Surrogate-model predictions

With ML-predicted r2SCAN+rVV10, we obtain for rhombohedral NiTiO3(0001) covered by monoclinic MoO2(10-1) (remark: this method failed a lab check: work of separation) a work of separation W_sep of 0.92 J/m2.

Calculations on orthorhombic SrSi6N8(100) covered by hexagonal LiPd(10-11) with ML-predicted r2SCAN+rVV10 (remark: this method failed a lab check: work of separation) yield a work of separation W_sep of 2.39 J/m2.

With ML-predicted r2SCAN+rVV10, we obtain for the CuAu(101)/Zr-terminated 211 MAX-type Zr2SnC(0001) interface (remark: this method has passed no lab check, and failed one on pairs that react) a work of separation W_sep of 3.75 J/m2.

With ML-predicted r2SCAN+rVV10, we obtain for P63mc GaN(0001)A on P-3m1 Er2O2Se(0001) a work of separation W_sep of 2.16 J/m2.

With ML-predicted r2SCAN+rVV10, we obtain for trigonal BaMg2Bi2(10-11) covered by CsCl-type HoRh(100) (remark: this method failed a lab check: work of separation) a work of separation W_sep of 1.93 J/m2.

Calculations on hexagonal Sc5Si3(0001) covered by tetragonal Pt2Si(101) with ML-predicted r2SCAN+rVV10 yield a work of separation W_sep of 3.38 J/m2.

Calculations on L12 TmIn3(110) covered by cubic Ir(100) with ML-predicted r2SCAN+rVV10 yield a work of separation W_sep of 3.97 J/m2.

With ML-predicted r2SCAN+rVV10, we obtain for P63/mmc PdTe(10-10) on P63/mmc Ta2GaC(0001) a work of separation W_sep of 3.26 J/m2.